Estimates, from a fitted model

For each compound: ML-estimated C_13 [gigapascals]; ML-estimated temperature of fusion [K]
LaSr3 (P63/mmc), 10.8 1003
MnBrF, 20.3 1028
YbTe2, 21.3 1507
KMn3, 11.9 1104
K2Zr3Ti5O17, 93 1887
Mn2Ge3C, 39.2 1094
Ti0.4Al1.6, 55 1429
ordered Cs0.25Na0.75 (I4/mcm), 3.19 382
LiEuF4, 51 1202
Ba1.9Sr0.1CuO4, 65 1521
Al0.54Sc0.46N, 126 2386